Estimated by a model fitted to DFT

ML-r2SCAN+rVV10 gives Fd-3m LaPt$_2$(100)/Fm-3m CdO(100) (remark: this method failed a lab check: work of separation) a work of separation of 1.93 J m-2.
ML-r2SCAN+rVV10 predicts that Fd-3m LaRh$_2$(100)/Im-3m Nb(110) has a work of separation of 3.86 J m-2.
ML-r2SCAN+rVV10 gives P2$_1$2$_1$2 Pd$_7$Se$_4$(010)/R-3m MgAl$_2$Se$_4$(0001) (remark: this method failed a lab check: work of separation) a work of separation of 0.57 J m-2.
ML-r2SCAN+rVV10 gives P6222 NbGe2(10-10) on R-3m CuRhO2(10-14) (remark: this method failed a lab check: work of separation) a work of separation of 2.64 J m-2.
ML-r2SCAN+rVV10 gives the TaN-ended ε-Fe2N-type Ta$_2$N(10−11)–Y(0001) interface (remark: this method has passed no lab check, and failed one on pairs that react) a work of separation of 3.1 J m-2.
ML-r2SCAN+rVV10 gives the FeSi-type CoSi(110)–V(110) interface (remark: this method has passed no lab check, and failed one on pairs that react) a work of separation of 4.43 J m-2.
ML-r2SCAN+rVV10 predicts that Fm-3m NbN(100) on R-3m CaGa2As2(11-20) (remark: this method failed a lab check: work of separation) has a work of separation of 1.2 J m-2.
ML-r2SCAN+rVV10 gives Fm-3m Pb(100)/P4/mmm TiAl(101) a work of separation of 1.75 J m-2.
ML-r2SCAN+rVV10 gives the M′-fergusonite-type YTaO$_4$(010)–Zn(0001) interface (remark: this method failed a lab check: a work of adhesion's change between two substrates) a work of separation of 0.48 J m-2.
ML-r2SCAN+rVV10 gives Pnma NiGe(001)/Pm-3m CoGa(111) a work of separation of 3.38 J m-2.
ML-r2SCAN+rVV10 predicts that Pnma GeSe(100)/Pnma MoO$_3$(100) has a work of separation of 0.26 J m-2.
ML-r2SCAN+rVV10 gives Fm-3m KF(100) on Pnma LaFeO3(100) a work of separation of 0.52 J m-2.
ML-r2SCAN+rVV10 gives R-3c Ti2O3(01-12) on R-3m Sr3V2O8(01-12) (remark: this method failed a lab check: work of separation) a work of separation of 1.06 J m-2.
ML-r2SCAN+rVV10 gives Fd-3m LuRh$_2$(110)/Cmcm ZrGe$_2$(010) a work of separation of 3.82 J m-2.
ML-r2SCAN+rVV10 predicts that R-3m Bi$_2$Se$_3$(0001)/Fm-3m AgBr(111) has a work of separation of 0.44 J m-2.
ML-r2SCAN+rVV10 gives Ag(111) on Sn-ended CaSnO3(010) (orthorhombic perovskite structure) (remark: this method failed a lab check: a work of adhesion's change between two substrates) a work of separation of 1.22 J m-2.